Machine-learning estimates, not calculations

{"compound": "hexagonal Ru2B3(10-12)/orthorhombic BaPdS2(010) stack", "method": "ML-r2SCAN+rVV10", "remark": "this method failed a lab check: work of separation", "work of separation [J/m2]": 1.62}
{"compound": "bcc Ra(100)/orthorhombic antiperovskite Ba3GeO(010) stack", "method": "ML-r2SCAN+rVV10", "remark": "this method failed a lab check: work of separation", "work of separation [J/m2]": 0.69}
{"compound": "hexagonal MgTe(10-10)/rhombohedral RbLuO2(10-14) stack", "method": "ML-r2SCAN+rVV10", "work of separation [J/m2]": 0.89}
{"compound": "pyrite-type CuS2(110)/orthorhombic NbB(010) stack", "method": "ML-r2SCAN+rVV10", "work of separation [J/m2]": 4.05}
{"compound": "Fd-3m Ge(100) on C2/m In2Ge2O7(110)", "method": "ML-r2SCAN+rVV10", "work of separation [J/m2]": 1.3}
{"compound": "bcc Mo(110)/rhombohedral MnTiO3(01-12) stack", "method": "ML-r2SCAN+rVV10", "remark": "this method failed a lab check: work of separation", "work of separation [J/m2]": 2.2}
{"compound": "tetragonal SrHCl(001)/tetragonal MgSiAs2(110) stack", "method": "ML-r2SCAN+rVV10", "work of separation [J/m2]": 0.34}
{"compound": "AgMg(110) on TaSi2(0001) (C40 structure)", "method": "ML-r2SCAN+rVV10", "remark": "this method has passed no lab check, and failed one on pairs that react", "work of separation [J/m2]": 2.42}
{"compound": "orthorhombic Fe3Al2Si4(010)/β-PbF2(111) stack", "method": "ML-r2SCAN+rVV10", "remark": "this method failed a lab check: work of separation", "work of separation [J/m2]": 1.41}
{"compound": "cubic HfB12(100)/cubic LaAlO3(100) stack", "method": "ML-r2SCAN+rVV10", "remark": "this method failed a lab check: work of separation", "work of separation [J/m2]": 2.36}
{"compound": "Fm-3m PbTe(110) on Pm-3m Ca3SnO(110)", "method": "ML-r2SCAN+rVV10", "work of separation [J/m2]": 1.24}
{"compound": "Tl(0001)/Ta2Si(112) interface", "method": "ML-r2SCAN+rVV10", "remark": "this method has passed no lab check, and failed one on pairs that react", "work of separation [J/m2]": 1.76}
{"compound": "Pm-3m Ni3Si(111) on Fm-3m Pt(111)", "method": "ML-r2SCAN+rVV10", "work of separation [J/m2]": 4.21}
{"compound": "pyrochlore Bi2Ru2O7(111)/ZrSi2-type HfGe2(010) stack", "method": "ML-r2SCAN+rVV10", "work of separation [J/m2]": 3.47}
{"compound": "cubic TiIr3(100)/cubic SiGe(110) stack", "method": "ML-r2SCAN+rVV10", "remark": "this method failed a lab check: work of separation", "work of separation [J/m2]": 4.42}
{"compound": "TiAl(101) on HfO2(100) (polar orthorhombic hafnia structure)", "method": "ML-r2SCAN+rVV10", "remark": "this method failed a lab check: a work of adhesion's change between two substrates", "work of separation [J/m2]": 1.86}
{"compound": "Fm-3m YB12(111) on P-3m1 SrMg2N2(0001)", "method": "ML-r2SCAN+rVV10", "remark": "this method failed a lab check: work of separation", "work of separation [J/m2]": 1.95}
{"compound": "cubic HfN(100)/chalcopyrite MgGeAs2(100) stack", "method": "ML-r2SCAN+rVV10", "remark": "this method failed a lab check: work of separation", "work of separation [J/m2]": 1.86}
{"compound": "D03 Fe3Al(100)/tetragonal InGaSb2(001) [zincblende (100)] stack", "method": "ML-r2SCAN+rVV10", "remark": "this method failed a lab check: work of separation", "work of separation [J/m2]": 2.54}
{"compound": "Pm-3m NdHg(100) on P63/mmc Co(0001)", "method": "ML-r2SCAN+rVV10", "work of separation [J/m2]": 3.3}
{"compound": "L10 MnPt(101)/orthorhombic Hf3AlN(001) stack", "method": "ML-r2SCAN+rVV10", "work of separation [J/m2]": 3.52}
{"compound": "cubic LaPt2(111)/CsCl-type NdCd(111) stack", "method": "ML-r2SCAN+rVV10", "work of separation [J/m2]": 3.18}
{"compound": "cubic Nb3Ge(110)/orthorhombic Ag2BaSnS4(001) stack", "method": "ML-r2SCAN+rVV10", "remark": "this method failed a lab check: work of separation", "work of separation [J/m2]": 2.8}
{"compound": "tetragonal Pd4S(001)/cementite-type Cr3C(011) stack", "method": "ML-r2SCAN+rVV10", "work of separation [J/m2]": 4.45}
{"compound": "delafossite PtCoO2(01-12)/perovskite KMgH3(110) stack", "method": "ML-r2SCAN+rVV10", "remark": "this method failed a lab check: work of separation", "work of separation [J/m2]": 1.56}
{"compound": "hexagonal TaSi2(0001)/rhombohedral RbTbSe2(0001) stack", "method": "ML-r2SCAN+rVV10", "remark": "this method failed a lab check: work of separation", "work of separation [J/m2]": 0.38}
{"compound": "tetragonal MoO2(100)/fcc Au(111) stack", "method": "ML-r2SCAN+rVV10", "work of separation [J/m2]": 0.63}
{"compound": "antifluorite Rh2P(111)/tetragonal TeO2(110) stack", "method": "ML-r2SCAN+rVV10", "remark": "this method failed a lab check: work of separation", "work of separation [J/m2]": 0.94}
{"compound": "orthorhombic PtSi(100)/hexagonal Co(10-10) stack", "method": "ML-r2SCAN+rVV10", "work of separation [J/m2]": 3.46}
{"compound": "P63/mmc Na3As(10-10) on Pnma SrZnO2(101)", "method": "ML-r2SCAN+rVV10", "work of separation [J/m2]": 1.04}
{"compound": "fcc Rh(111)/hexagonal TaB2(0001) stack", "method": "ML-r2SCAN+rVV10", "work of separation [J/m2]": 6.1}
{"compound": "Pd(111)/Al2SiO5(101) interface", "method": "ML-r2SCAN+rVV10", "remark": "this method failed a lab check: a work of adhesion's change between two substrates", "work of separation [J/m2]": 0.9}